Estimates, from a fitted model

For each compound: ML-estimated band gap energy [electron-volts]; ML-estimated formation energy [eV atom⁻¹]; ML-estimated bulk modulus K [GPa]
Ba9Si2Te19Zr3: 0.80, -1.43, 28.4
Rb3BiS3: 2.31, -1.08, 16.1
Pb1.97Ca0.03NiWO6: 2.64, -1.68, 121
Yb4GaSbS9 (space group Aea2, #41): 1.80, -1.65, 61
CsGdZnS2.7Se0.3: 3.50, -1.77, 33.9
Hf0.78Al0.22O1.9259 (space group P4_2/nmc, #137): 5.93, -3.76, 215
Mg0.92Mn0.08Te: 3.20, -1.03, 38.9
Cs2Na1.2TiAg0.8S4: 2.54, -1.37, 22.0